Task: estimate the ML-hybrid DFT (HSE06) result for rhombohedral Pb<sub>3</sub>Bi<sub>2</sub>S<sub>6</sub> [R-3m].
Answer: predicted E<sub>gap</sub> 1.05 eV

Task: estimate the ML-r2SCAN with hybrid band edges result for the interface between Sc<sub>0.9</sub>Si<sub>0.1</sub>O<sub>1.55</sub> and InAlAs<sub>2</sub> (remark: a learned potential made the glass; this method failed a lab check).
Answer: electron injection barrier 1.96 eV

Task: estimate the ML-r2SCAN+rVV10 result for amorphous Hf41Ge38Zr21 oxide (remark: a learned potential made the glass).
Answer: ρ 6.58 g cm⁻³

Q: What does ML-DFT (r2SCAN) give for a (101)-oriented tetragonal Fe<sub>2</sub>O<sub>2</sub>Se surface [I4/mmm] (from the bulk band edges)?
A: The ionization potential is 5.28 eV.

Q: What does ML-HSE06 + spin-orbit coupling give for In<sub>0.1875</sub>Ga<sub>0.8125</sub>As<sub>0.0625</sub>Sb<sub>0.9375</sub>/AlSb<sub>0.75</sub>As<sub>0.25</sub>, strained to GaSb (001) (remark: this method failed a lab check)?
A: The band offset CBM(AlAs<sub>0.25</sub>Sb<sub>0.75</sub>) − CBM(In<sub>0.1875</sub>Ga<sub>0.8125</sub>As<sub>0.0625</sub>Sb<sub>0.9375</sub>) is 0.45 eV.

Q: What does ML-RPBE give for a (110)-oriented orthorhombic Zr<sub>7</sub>Cu<sub>5</sub>Co<sub>10</sub> surface [Amm2]?
A: The ΔE_H (RPBE) is -0.82 eV.

Task: estimate the ML-r2SCAN with HSE06 band edges result for Al-site Mg (MgAl) in monoclinic Cu<sub>2</sub>Al<sub>2</sub>Se<sub>3</sub>S [C2] (remark: further charges may be stable).
Answer: acceptor ionization energy (0/−) 0.11 eV

Task: estimate the ML-DFT (r2SCAN) result for SrIrZn [Imma].
Answer: ω<sub>p</sub> 3.84 eV

Q: What does an ML model of a dielectric-dependent hybrid + spin-orbit coupling give for YScO<sub>3</sub>/Pb<sub>0.5</sub>Sr<sub>0.5</sub>HfO<sub>3</sub>, strained to PbHfO<sub>3</sub> (001) (remark: this method failed a lab check)?
A: The band offset VBM(YScO<sub>3</sub>) − VBM(Sr<sub>0.5</sub>Pb<sub>0.5</sub>HfO<sub>3</sub>) is -0.64 eV.

Q: What does ML-DFT (r2SCAN) give for the neutral As vacancy (VAs) in orthorhombic LiGeAsTe [Pca2<sub>1</sub>] (As-rich)?
A: The formation enthalpy is 1.91 eV.

Q: What does ML-DFT (r2SCAN) give for a (001) slab of Ba3CoON2 [P4/mmm, No. 123]?
A: The ionization potential is 1.79 eV.

Q: What does ML-r2SCAN+rVV10 give for amorphous Ti<sub>36</sub>Te<sub>34</sub>Se<sub>17</sub>Si<sub>13</sub> (remark: a learned potential made the glass)?
A: The formation energy is -0.54 eV/atom.